# A fitted model's guesses for known or invented materials (not simulated directly)

Q: What does ML-r2SCAN+rVV10 give for LaH4LiSO4·2H2O (space group #19)?
A: The electron effective mass is 4.5 m_e.